Surrogate-model predictions (not first-principles results).

Compound	Space group	Theory	Resistivity ρ at 300 K [micro-ohm cm]
Ni<sub>6</sub>Cu<sub>5</sub>Sn	No. 65	ML-DFT (PBEsol)	5.0
Pd<sub>3</sub>Te<sub>2</sub>	No. 63	ML-DFT (r2SCAN)	40.2
Bi<sub>2</sub>AsTe	No. 166	ML-PBEsol+SOC	23.6
Ta<sub>2</sub>VC<sub>3</sub>	No. 164	ML-DFT (PBEsol)	36.3
ThAsSi	No. 12	ML-PBEsol+SOC	40.9
TiZrB<sub>4</sub>	No. 191	ML-DFT (r2SCAN)	6.2
Mg<sub>3</sub>Sc<sub>4</sub>Ni<sub>3</sub>	No. 12	ML-DFT (PBEsol)	56
Fe<sub>7</sub>Co<sub>9</sub>Ni<sub>18</sub>Rh<sub>14</sub>	No. 143	ML-DFT (r2SCAN)	11.8
Ca<sub>2</sub>Ag<sub>2</sub>Ge	No. 15	ML-DFT (PBEsol)	47
Sc<sub>5</sub>Ti<sub>5</sub>CuSiOs<sub>4</sub>	No. 166	ML-DFT (r2SCAN)	98
Mg<sub>2</sub>Ag<sub>8</sub>TeAs	No. 166	ML-PBEsol+SOC	21.2
L12 Hf<sub>3</sub>Al	-	ML-DFT (r2SCAN)	38.1
Y<sub>3</sub>Sc<sub>3</sub>AlGeTe<sub>2</sub>Se<sub>2</sub>	No. 215	ML-DFT (PBEsol)	37.9
SrPd<sub>2</sub>P	No. 166	ML-DFT (r2SCAN)	18.4
HfPd7As2	I4/mmm	ML-PBEsol+SOC	28.4
Ir<sub>2</sub>Al<sub>2</sub>Ge	No. 164	ML-DFT (r2SCAN)	14.3
La5NiPt3W	C2/c	ML-DFT (r2SCAN)	82
SmGaSn	C2221	ML-DFT (r2SCAN)	39.5
YPt<sub>3</sub>Zn<sub>2</sub>	No. 194	ML-DFT (PBEsol)	14.6
LaZn4Cu6Ni2	Immm	ML-DFT (PBEsol)	16.6
CoGaAl	No. 63	ML-DFT (r2SCAN)	13.2
YbPrAl<sub>2</sub>Si<sub>2</sub>Ru<sub>6</sub>	No. 8	ML-DFT (r2SCAN)	50
Ca<sub>2</sub>Ni<sub>12</sub>P<sub>7</sub>	No. 174	ML-DFT (r2SCAN)	100
Zr5ThBi4	R-3m	ML-DFT (r2SCAN)	45.8
Fe<sub>2</sub>CoAl	No. 71	ML-DFT (PBEsol)	10.0
Ta<sub>9</sub>Al<sub>3</sub>PtRh<sub>3</sub>	No. 115	ML-DFT (r2SCAN)	76
La4CuAu3	Pmm2	ML-DFT (r2SCAN)	50
Ti<sub>2</sub>CuH<sub>2</sub>	No. 6	ML-DFT (r2SCAN)	50
Sc<sub>2</sub>InGa<sub>2</sub>	No. 194	ML-PBEsol+SOC	42.9
CaY<sub>2</sub>CuSi<sub>4</sub>	No. 221	ML-DFT (PBEsol)	39.1
La<sub>6</sub>SnSb	No. 123	ML-DFT (r2SCAN)	83
Lu3Bi2Se	P-3m1	ML-PBEsol+SOC	34.2